PaPtCa2O6 [C2/m] was studied in ML-r²SCAN, where its mean electron mass equals 4.1 m_e.
1L-ZrSe2/Td-MoTe2 was studied in ML-r²SCAN+rVV10 with HSE06 band edges (remark: this method failed a lab check), where its electron barrier equals 0.24 eV.
The (100) surface of Nb4SiTe4 [Pbam] was studied in ML-BEEF-vdW, on RPBE's structures, where its adsorption energy of H by BEEF-vdW equals 0.86 eV.
an In(101) coating on ThH2-structured Pt2Si(112) was studied in ML-r²SCAN+rVV10 (remark: this method failed a lab check), where its work of separation equals 2.07 J/m².
Within ML-r²SCAN+rVV10, monolayer MoSSe (Se side down) on Rh(111) is found to have a unrelaxed work of separation of 1.40 J/m².
an InAs1−xPx (x = 0.625)/InAs1−xPx (x = 0.1875) heterostructure on InP(001) was studied in ML-HSE06+SOC (remark: this method failed a lab check), where its electron barrier from the first layer into the second equals -0.20 eV.
Within ML-r²SCAN, a dilute Ag impurity in bcc molybdenum is found to have a heat of solution from its element of 1.98 eV.
Mg2LuCa4KS8 [P-1] was studied in ML-r²SCAN, where its estimated band gap equals 3.01 eV.
melt-quenched amorphous Zr0.49Nb0.43B0.08 was studied in ML-r²SCAN (remark: a learned potential made the glass), where its density equals 7.15 g/cm³.
PaSn2Li3Se6 [P21/c] was studied in ML-HSE, where its estimated band gap equals 1.54 eV.
Within ML-r²SCAN+rVV10, the (101) surface of AuBa6O2 [C2/c] is found to have a surface energy of 0.33 J/m2.
cubic SrF2(110) deposited on tetragonal KN3(001) was studied in ML-r²SCAN+rVV10 with HSE06 band edges, where its valence offset (film less substrate) equals -2.85 eV.
BaZrO3/BaZr0.5Sn0.5O3 on BaZrO3(001) was studied in an ML model of a dielectric-dependent hybrid+SOC (remark: this method failed a lab check), where its hole barrier from the first layer into the second equals 0.15 eV.
amorphous Sn79Ca14Hf7 oxide was studied in ML-r²SCAN with HSE06's shift (remark: a learned potential made the glass; this method failed a lab check), where its estimated Tauc gap equals 2.71 eV.
Interstitial Ag in Ag3Rb3P2 [R-3m] (at the chemical potential limit most favorable to the defect) was studied in ML-r²SCAN+rVV10 with HSE06 band edges (remark: further charges may be stable), where its formation energy with Fermi level in mid gap equals 1.60 eV.
Within ML-HSE, K2Mg3SiHgAs6 [C222] is found to have an estimated band gap of 1.31 eV.